These calculated values have been blurred a little, so none is exact.

At the approximate HSE06 level, the (2+/+) level's depth below the conduction band minimum for the S–C complex (SN–CN) in wurtzite AlN (P6_3mc) is 5.08 eV.
Note on the Y–Nb complex (YZr–NbZr) in m-ZrO2: E_bind (energy cost of separating the pair) for Nb_Zr^{+} + Y_Zr^{0} → (Nb_Zr–Y_Zr)^{+} with approximate HSE06 is 0.24 eV.
For the n-type Schottky barrier for rhombohedral MgCN2 (01-12) with a fcc Pd (111) overlayer (remark: this method failed a lab check: a barrier's change between two metals on one substrate), the approximate r²SCAN+rVV10 with HSE06 band edges value is about 2.48 eV.
Approximate dielectric-dependent hybrid + spin-orbit coupling predicts the valence-band edge of BiInO3 above that of KTaO3 for the BiInO3/KTaO3 heterojunction (substrate: LaScO3(001)) to be 0.6 eV.
Approximate r²SCAN+rVV10 with HSE06 band edges conduction-band edge of BiBrTe above that of GaSe for the BiBrTe/GaSe vdW heterojunction: -1.91 eV.
In the case of Fe diffusing interstitially in bixbyite Sc2O3 (q=+1, unpaired electrons: 3), the migration energy (Em) for three-dimensional transport from approximate HSE06 is 1.6 eV.
The conduction-band edge of In0.125Al0.3125Ga0.5625P0.875Sb0.125 above that of Ge0.9375Sn0.0625 for the Ge1−xSnx (x = 0.0625)/In0.125Al0.3125Ga0.5625P0.875Sb0.125 heterojunction (substrate: Ge(110)) (remark: this method failed a lab check: barrier for electrons), according to approximate HSE06 + spin-orbit coupling, is 0.1 eV.
This section concerns O-vacancy-assisted migration of O-site C in monoclinic ZrO2 (q=0), whose migration barrier along [0 1 0] in approximate HSE06 is about 2.3 eV.
At the approximate HSE06 level, the E_bind (energy cost of separating the pair) for neutral pair from neutral constituents for the H–N complex (H_i–N_O) in rutile GeO2 is 3.76 eV.
The conduction-band edge of β-Al0.25Ga1.75O3 above that of β-Al0.5In0.5GaO3 for the β-AlxIn1−xGaO3 (x = 0.5)/β-(AlxGa1−x)2O3 (x = 0.125) heterojunction (substrate: β-Al0.25Ga1.75O3(001)), according to approximate dielectric-dependent hybrid + spin-orbit coupling, is about 0.2 eV.
